Surrogate-model predictions

surrogate r2SCAN+rVV10 gives Fd-3m HfW2(100) on P6/mmm NbAu2(11-20) a work of interfacial separation of 4.86 J/m2.

surrogate r2SCAN+rVV10 gives cadmium telluride (111)B [F-43m] covered by alumina(0001) [R-3c] a work of interfacial separation of 0.94 J/m2.

surrogate r2SCAN+rVV10 gives I4/mmm In(110) on I4/mcm V5Si3(100) a work of interfacial separation of 3 J/m2.

surrogate r2SCAN+rVV10 predicts that Sr4As2O(001) [I4/mmm] covered by InGaO3(10-12) [P6_3/mmc] has a work of interfacial separation of 1.11 J/m2.

surrogate r2SCAN+rVV10 predicts that Pm-3m Sc3InN(110) on Fm-3m BaF2(110) (remark: this method failed a lab check: work of separation) has a work of interfacial separation of 1.63 J/m2.

surrogate r2SCAN+rVV10 gives zirconium diselenide (0001) [P-3m1] covered by magnesium telluride (10-10) [P6_3mc] a work of interfacial separation of 0.25 J/m2.

surrogate r2SCAN+rVV10 predicts that AgScO2(01-12) [R-3m] covered by Ba3P14(010) [P2_1/c] has a work of interfacial separation of 0.7 J/m2.

surrogate r2SCAN+rVV10 predicts that Pnma NiGe(101) on Fm-3m Ir(111) has a work of interfacial separation of 4.08 J/m2.

surrogate r2SCAN+rVV10 predicts that R-3m Pt3Te4(0001) on I-42d SiO2(001) (remark: this method failed a lab check: work of separation) has a work of interfacial separation of 0.55 J/m2.

surrogate r2SCAN+rVV10 gives BaCu2Se2(101) [Pnma] covered by niobium gallium carbide (0001) [P6_3/mmc] (remark: this method failed a lab check: work of separation) a work of interfacial separation of 2.81 J/m2.

surrogate r2SCAN+rVV10 gives R-3m PtCoO2(0001) on Amm2 BaTiO3(100) (remark: this method failed a lab check: work of separation) a work of interfacial separation of 2.99 J/m2.

surrogate r2SCAN+rVV10 gives Ce(111) on LiYF4(101) (scheelite structure) (remark: this method failed a lab check: a work of adhesion's change between two substrates) a work of separation (WoS) of 0.74 J/m2.

surrogate r2SCAN+rVV10 gives dimolybdenum boride (211) [I4/mcm] covered by titanium hydride (101) [I4/mmm] a work of interfacial separation of 3.6 J/m2.

surrogate r2SCAN+rVV10 gives lithium zinc nitride (110) [F-43m] covered by potassium auride oxide (110) [Pm-3m] a work of interfacial separation of 0.96 J/m2.

surrogate r2SCAN+rVV10 gives tungsten trioxide (001) [P4/nmm] covered by zinc gallium selenide (100) [I-4] a work of interfacial separation of 0.15 J/m2.

surrogate r2SCAN+rVV10 predicts that titanium diboride (0001) [P6/mmm] covered by Ti3O(10-10) [P-31c] has a work of interfacial separation of 5.32 J/m2.